Estimated by a model fitted to DFT

| compound | symmetry | system | method | migration barrier [eV] |
|---|---|---|---|---|
| ZrO2 | P42/nmc | Ag migration by the interstitial mechanism, tetragonal, charge +1 | ML-estimated r²SCAN | 1.63 |
| LiTaO3 | R3c | Hf migration by the interstitial mechanism, rhombohedral, charge +2 | estimated r²SCAN | 1.97 |
| 4H-carborundum | P6₃mc, hexagonal | vacancy-assisted diffusion of substitutional Y on Si sites, doubly negative | ML-predicted r²SCAN | 3.68 |
| monoclinic hafnium dioxide | P2₁/c, monoclinic | Al hopping between interstitial positions, singly positive | ML-predicted HSE | 2.71 |
| rutile titania | P4₂/mnm, tetragonal | Sb hopping between interstitial positions, singly positive | surrogate HSE | 1.09 |
| bixbyite scandium(III) oxide | Ia-3, cubic | vacancy-assisted diffusion of substitutional Cu on Sc sites, net charge -5 | ML-estimated HSE | 2.09 |
| CdTe | F-43m | Cr migration by the interstitial mechanism, zinc-blende, charge +3 | ML-estimated r²SCAN | 0.97 |
| BeO | P63mc | Fe migration by the vacancy mechanism, wurtzite, on Be's site, paired with a vacancy of Be, charge -1 | ML-r²SCAN | 2.2 |
| zincblende zinc telluride | F-43m, cubic | Ge hopping between interstitial positions, doubly positive | estimated r²SCAN | 0.82 |
| rutile germanium oxide | P4₂/mnm, tetragonal | Pd hopping between interstitial positions, doubly positive | surrogate r²SCAN | 1.06 |
| fluorite-type calcium difluoride | Fm-3m, cubic | vacancy-assisted diffusion of substitutional As on Ca sites, singly negative | ML-HSE | 1.96 |
| diamond-cubic elemental silicon | Fd-3m, cubic | vacancy-assisted diffusion of substitutional Ru on Si sites, doubly positive | ML-r²SCAN | 1.79 |